In₂IrLi (Fm3̄m, no. 225) by ML-DFT-r2SCAN -> ρ(300 K) 10 μΩ·cm
Rh₃Mo (202̄1) surface (P6₃/mmc, no. 194) by ML-DFT-r2SCAN -> work function φ 4.9 eV
VCrTe₁₄Pd₅ (0001) surface (P6̄m2, no. 187) by ML-r2SCAN+rVV10 -> work function φ 5.0 eV
amorphous Hf44Zr30Ba15Pb11 oxide by ML-r2SCAN+rVV10 (remark: a learned potential made the glass) -> E-modulus 96 GPa